Surrogate-model predictions

crystal & method & remark & work per unit area to separate the interface into two free surfaces [J/m2] \\
\hline
CoSn$_2$ (101) (I4/mcm) covered by TaN (10$\bar{1}$0) (P$\bar{6}$2m) & ML-estimated r²SCAN+rVV10 & - & 2.56 \\
Y$_2$Si$_2$O$_7$ (110) (C2/m) covered by HgF$_2$ (111) (Fm$\bar{3}$m) & ML-estimated r²SCAN+rVV10 & - & 1.51 \\
Li$_3$As (10$\bar{1}$0) (P6$_3$/mmc) covered by Ti$_2$AlN (0001) (P6$_3$/mmc) & ML-estimated r²SCAN+rVV10 & this method failed a lab check: work of separation & 1.84 \\
Ca$_4$Bi$_2$O (001) (I4/mmm) covered by W$_5$Si$_3$ (110) (I4/mcm) & ML-estimated r²SCAN+rVV10 & this method failed a lab check: work of separation & 1.43 \\
Rh (111) (Fm$\bar{3}$m) covered by InTe (100) (Fm$\bar{3}$m) & ML-estimated r²SCAN+rVV10 & - & 2.06 \\
HfTe$_3$ (001) (P2$_1$/m) covered by Co$_2$B (101) (I4/mcm) & ML-estimated r²SCAN+rVV10 & - & 1.41 \\
RuAl (100) (Pm$\bar{3}$m) covered by Os (0001) (P6$_3$/mmc) & ML-estimated r²SCAN+rVV10 & - & 5.52 \\
Fddd RuGa2(001) on Fd-3m Ge(111) & ML-estimated r²SCAN+rVV10 & - & 2.15 \\
ZrSiS (001) (P4/nmm) covered by MoO$_2$ (100) (P2$_1$/c) & ML-estimated r²SCAN+rVV10 & - & 0.55 \\
Pna21 ZnCl2(010) on F-43m GaP(110) & ML-estimated r²SCAN+rVV10 & - & 0.59 \\
P63/mmc InGaO3(0001) on P-3m1 La2O3(01-11) & ML-estimated r²SCAN+rVV10 & - & 1.18 \\
Cmc21 MoP2(111) on Pnnm InS(100) & ML-estimated r²SCAN+rVV10 & this method failed a lab check: work of separation & 0.56 \\
LuMg (111) (Pm$\bar{3}$m) covered by Cu (100) (Fm$\bar{3}$m) & ML-estimated r²SCAN+rVV10 & - & 2.82 \\
R-3c LaAlO3(11-20) on Ia-3 Y2O3(110) & ML-estimated r²SCAN+rVV10 & - & 1.8 \\
BiF$_3$ (010) (Pnma) covered by TbTe (100) (Fm$\bar{3}$m) & ML-estimated r²SCAN+rVV10 & this method failed a lab check: work of separation & 1.24 \\
Bi$_2$Ru$_2$O$_7$ (100) (Fd$\bar{3}$m) covered by TiGa$_3$ (001) (I4/mmm) & ML-estimated r²SCAN+rVV10 & - & 2.61 \\
AlInP$_2$ (112) (P$\bar{4}$m2) [zincblende (110)] covered by SrSnO$_3$ (001) (Pnma) & ML-estimated r²SCAN+rVV10 & - & 1.77 \\
C2/m CoGe(001) on Fm-3m NaCl(100) & ML-estimated r²SCAN+rVV10 & this method failed a lab check: work of separation & 0.87 \\
MgCu$_2$ (110) (Fd$\bar{3}$m) covered by Rh (111) (Fm$\bar{3}$m) & ML-estimated r²SCAN+rVV10 & - & 3.73 \\
CaPtO$_3$ (110) (Cmcm) covered by AlTi$_4$N$_3$ (0001) (P6$_3$/mmc) & ML-estimated r²SCAN+rVV10 & this method failed a lab check: work of separation & 7.15 \\
SrAu$_2$O$_4$ (100) (I4$_1$/a) covered by GaS (0001) (P6$_3$/mmc) & ML-estimated r²SCAN+rVV10 & - & 0.38 \\
I4/mmm TiGa3(112) on Fm-3m Ir(110) & ML-estimated r²SCAN+rVV10 & - & 4.65 \\
CaSnO$_3$ (100) (Pnma) covered by Pr (0001) (P6$_3$/mmc) & ML-estimated r²SCAN+rVV10 & this method failed a lab check: work of separation & 2.88 \\
Pm-3n V3Sb(110) on Fm-3m KI(110) & ML-estimated r²SCAN+rVV10 & this method failed a lab check: work of separation & 0.89 \\
ZnRh$_2$O$_4$ (100) (Fd$\bar{3}$m) covered by KAuO$_2$ (010) (Pmmm) & ML-estimated r²SCAN+rVV10 & - & 1.22 \\
InBr (010) (Cmcm) covered by ZrRu (110) (Pm$\bar{3}$m) & ML-estimated r²SCAN+rVV10 & this method failed a lab check: work of separation & 1.6 \\
Ge (111) (Fd$\bar{3}$m) covered by ThTe (110) (Pm$\bar{3}$m) & ML-estimated r²SCAN+rVV10 & this method failed a lab check: work of separation & 1.94 \\
PdCu$_3$ (111) (Pm$\bar{3}$m) covered by TaB (001) (Cmcm) & ML-estimated r²SCAN+rVV10 & - & 3.98 \\
AlSb (111)B (F$\bar{4}$3m) covered by TiTc (111) (Pm$\bar{3}$m) & ML-estimated r²SCAN+rVV10 & this method failed a lab check: work of separation & 3.83 \\
SrF$_2$ (110) (Fm$\bar{3}$m) covered by BaPd (010) (Cmcm) & ML-estimated r²SCAN+rVV10 & this method failed a lab check: work of separation & 0.4 \\
Nb$_3$Si (100) (P4$_2$/n) covered by Ta$_2$N (10$\bar{1}$0) (P$\bar{3}$1m) & ML-estimated r²SCAN+rVV10 & - & 5.13 \\
Zr$_2$Si (001) (I4/mcm) covered by CaTi$_2$O$_4$ (001) (Cmcm) & ML-estimated r²SCAN+rVV10 & - & 2.55 \\